Rough figures, taken from calculations and perturbed at random.

In the case of B substituting for Si in atomic layer 2 of the interface between amorphous Ti₀.₅₀Si₀.₅₀ and Si (site 4, coordinated by 1 Ti and 4 Si, sample 15), the impurity segregation energy from the bulk from approximate r²SCAN (VASP, relaxed) is -0.40 eV.
Going by approximate r²SCAN (Ansatz, on VASP's structure), the impurity segregation energy from the bulk for As at film void site 3 (neighbors Ti ×4, Si ×4) in a-Ti₀.₅₀Si₀.₅₀/Si contact stack sample #17 should be -0.49 eV.
For Se at film void site 3 (neighbors Ti ×1, Si ×6) in a-Ti₀.₅₀Si₀.₅₀/Si contact stack sample #22, the approximate HSE06+SOC impurity segregation energy from the bulk is -1.55 eV.
If you need the impurity segregation energy from the bulk for P for Si in plane 4 (site 1, with 4 Si as neighbours) at a contact of amorphous Ti0.50Si0.50 on Si, sample 11, approximate r²SCAN (VASP, relaxed) gives -0.14 eV.
Within approximate r²SCAN (Ansatz, unrelaxed), the impurity segregation energy from the bulk for the boron dopant occupying germanium site 3, surrounded by 4 Ti and 3 Si, in the film of an a-Ti₀.₅₀(Si,Ge)0.50-on-Si₀.₅Ge₀.₅ contact (wide sample 3) comes to about -1.6 eV.
The table lists the approximate HSE06+SOC impurity segregation energy from the bulk for substitutional As on Si site 8, coordinated by 4 Ti and 5 Si, on the film side of the interface between Si and amorphous Ti₀.₅₀Si₀.₅₀ (wide sample 4) as about -0.70 eV.
The approximate r²SCAN (VASP, relaxed) functional places the impurity segregation energy from the bulk for the Sb_Ge defect with 2 Ti, 2 Ge and 2 Si neighbours in amorphous Ti₀.₅₀(Si,Ge)0.50 at its contact with the Si₀.₅Ge₀.₅ substrate (site 5, wide sample 9) at -1.46 eV.
The predicted impurity segregation energy from the bulk for Sb for Si in plane 1 (site 1, with 3 Ti and 3 Si as neighbours) at a contact of amorphous Ti0.50Si0.50 on Si, sample 7, using approximate r²SCAN (VASP, relaxed), is -1.5 eV.
In this work, the impurity segregation energy from the bulk for a-Ni₀.₅₀Si₀.₅₀/Si interface model 3 with Sb_Si in plane 3 (site 1, 4 Si in the first shell) at the approximate r²SCAN (VASP, unrelaxed, k points: 8, spin orbit: False) level is -0.53 eV.
System: a-Ti₀.₅₀Si₀.₅₀/Si (wide contact sample 3, dopant: Al_Si, plane 3, site 3, NN: 4 Si); functional: approximate HSE06+SOC; impurity segregation energy from the bulk: about -1.38 eV.
System: As for Si in the film (site 4, with 6 Ti and 2 Si as neighbours) at a contact of amorphous Ti0.50Si0.50 on Si, sample 15; functional: approximate r²SCAN (VASP, relaxed); impurity segregation energy from the bulk: -1.5 eV.
The table lists the approximate r²SCAN (VASP, relaxed, spin orbit: False) impurity segregation energy from the bulk for In for Si in plane 2 (site 3, with 1 Hf and 4 Si as neighbours) at a contact of amorphous Hf0.50Si0.50 on Si, sample 4 as -0.8 eV.
The approximate HSE06 (VASP, unrelaxed, k points: 2) functional places the impurity segregation energy from the bulk for P-doped a-Ni₀.₅₀(Si,Ge)0.50/Si₀.₅Ge₀.₅ contact sample 3 (dopant on Si site 1, layer 4, neighbors: 4 Si) at -0.48 eV.
The short answer is that the approximate HSE06 (VASP, unrelaxed) impurity segregation energy from the bulk for Sn in a void of the film (site 1, with 1 Ti and 8 Si as neighbours) at a contact of amorphous Ti0.50Si0.50 on Si, sample 1 is about 2.57 eV.
